Estimates for ideal, clean interfaces

ML-r2SCAN+rVV10 run on Cmcm Y3Ge4(001)/Pnma IrSi(011) finished: W_sep = 2.8 J/m^2